Estimates, from a fitted model

# ML-estimated ionization energy [electronvolts]
Zn10Mo3HN13 = 6.4
Cs6SiSn4Br14Cl4 = 6.1
elemental fluorine (F) = 11.6
BrF<sub>2</sub>H<sub>5</sub>O<sub>11</sub> = 8.9
Ti6CdHg4Br4N6O6 = 6.6
Bi<sub>2</sub>CuSe<sub>2</sub>Te = 5.2
MgCrO2 = 4.7
CuCON = 6.3
K<sub>0.95</sub>Na<sub>0.05</sub>Li<sub>2</sub>As = 2.8
AsCsLi<sub>2</sub> = 2.5
C2/m PPtSe3 = 5.9